Estimates, from a fitted model

For each compound: ML-estimated compression modulus [GPa]; ML-estimated ΔH_f [eV/atom]
Mg0.93Mn0.07Al2O4 202 -3.41
CaF11NaSr2Te 50 -3.39
cesium tungsten oxide (Cs2W2O7) 39.6 -2.32
tetragonal iron ruthenium phosphide (Fe2.6Ru0.4P) (I-4) 175 -0.36
barium magnesium oxide (Ba3Mg2O7) 87 -2.59
K2Co3Ge12O18 60 -1.58
orthorhombic Gd-Bi-Mg compound Gd2BiMg (Pnma) 46.5 -0.66
LaFe4Ge12 114 -0.21
samarium indium selenide (SmInSe4) 52 -1.16
Na0.54Ca0.46Mg0.73Ti0.27Si2O6 107 -3.13
Cu2O5V 66 -1.50
trigonal EuSb2Cr2 (P-3m1) 50 -0.46
ZrSi2Ru2 190 -0.86
Mg2MnB6F24 24.9 -3.20
erbium iron phosphide (ErFe4P12) 154 -0.56
SrKAsO4 57 -2.42
Rh-Ru compound Rh0.94Ru0.06 265 0.02
KCaPO4 62 -3.02
Na2FN2 32.4 -1.17
potassium titanium arsenide (K8TiAs4) 18.7 -0.64
niobium tantalum carbide (Nb0.02Ta0.98C0.994) 345 -0.75
Hf4TaGa7 (P-3m1) 124 -0.50
NdHf9ScTa3Si25 145 -0.63
SiHg2O4 87 -1.60
Ba3Ta0.4Nb0.6MoO8.5 72 -2.97
Ru3B 307 -0.13
niobium tungsten boride (Nb0.34W0.66B) 327 -0.58
sodium thulium oxide (NaTm3O5) 122 -3.56
TeBr2 13.2 -0.32
Y5Ti2RbS5O7 90 -3.03
TaN0.098C0.882 (Fm-3m) 347 -0.75
aluminum yttrium oxide (Al4Y2O9) 188 -3.65